ML-DFT-r2SCAN gives Pb₄MgSeO₄ (space group C2, #5) a shear modulus of 13.2 GPa.
ML-DFT-r2SCAN gives neutral V_Al in BaRhAl₉ (space group P6₃/mmc, #194) (μ_Al at the Al-rich limit) a formation energy of 0.85 eV.
ML-r²SCAN with HSE06's shift predicts that amorphous Mg₄₆.₁Al₆.₉O₂₈.₂N₁₈.₈ (remark: a learned potential made the glass; this method failed a lab check) has a predicted Tauc gap of 2.83 eV.
ML-DFT-HSE06 predicts that SmRaCuS₃ (space group Pnma, #62) (remark: 4f levels left out) has a predicted band gap of 2.01 eV.
ML-DFT-r2SCAN gives MgZrInGePd₂ (space group Pmmm, #47) a predicted band gap of 0.00 eV.
ML-r²SCAN+rVV10 gives amorphous Ge₂₈.₉Si₃La₁.₇O₆₆.₄ (remark: a learned potential made the glass) a formation energy of -1.92 eV/atom.
ML-DFT-HSE06 gives Rb₃NbO₄ (space group Imm2, #44) a formation energy of -2.15 eV/atom.
ML-DFT-r2SCAN gives SrLaScO4 (space group I4mm) a hole mass of 2.08 m_e.
ML-DFT-HSE06 predicts that RhAsO4 (space group I41md) has an electronic permittivity of 5.87.
ML-DFT-r2SCAN gives a-Al₂O₃ with an In₃Os overlayer (remark: a learned potential made the glass) a unrelaxed work of separation of 0.48 J/m².
ML-DFT-r2SCAN predicts that the TbPaC₂(10-11) surface (space group R-3m, #166) has a surface energy of 1.65 J/m2.
ML-r²SCAN+rVV10 predicts that amorphous gallium-arsenic-antimony (3 at.% Ga, 47 at.% As and 50 at.% Sb) (remark: a learned potential made the glass) has a density of 5.74 g/cm³.
ML-r²SCAN+rVV10 predicts that InLaTe3 (space group Cc) (remark: without LO-TO splitting) has a highest zone-center phonon frequency of 181 cm-1.
ML-r²SCAN+rVV10 gives amorphous Zr₃₃.₂Zn₂.₉O₅₃N₁₀.₉ (remark: a learned potential made the glass) a Young's modulus of 142 GPa.
ML-DFT-r2SCAN predicts that Ti₃Nb₃BiMo₂ (space group R-3, #148) has a bulk modulus of 159 GPa.
ML-DFT-r2SCAN gives Zr2Ni2TlSb (space group I-42d) a static dielectric constant of 26.8.
ML-r²SCAN with HSE06 band edges gives Zr3Ir on β-Ga2O3(-201) (remark: this method failed a lab check) an electron barrier of -0.24 eV.
ML-DFT-r2SCAN predicts that La₂CuAsS₅ (space group Cmc2₁, #36) has a hole mass of 0.81 m_e.
ML-r²SCAN+rVV10 gives Sb₅H₁₄C₅Cl₄ (space group R-3, #148) a mean electron effective mass of 0.81 m_e.
ML-r²SCAN+rVV10 with HSE06 band edges gives monolayer PtTe2 on Ru(11-20) (remark: this method failed a lab check) an electron barrier of 1.21 eV.
ML-DFT-r2SCAN gives a single Mo ↔ Ce site swap in LaCeMo₂O₈ (space group Pmn2₁, #31) (charge: 0) an energy to exchange two nearby atoms of 2.44 eV.
ML-DFT-r2SCAN predicts that Cs₇Am₉Ti₃O₂₄ (space group P4mm, #99) has a bulk modulus of 76 GPa.
ML-r²SCAN+rVV10 predicts that Sc₄As₃Bi (space group Cmmm, #65) has a bulk modulus of 86 GPa.
ML-r²SCAN+rVV10 gives amorphous germanium-antimony-selenium (47 at.% Ge, 12 at.% Sb and 41 at.% Se) (remark: a learned potential made the glass) a Young's modulus of 34.8 GPa.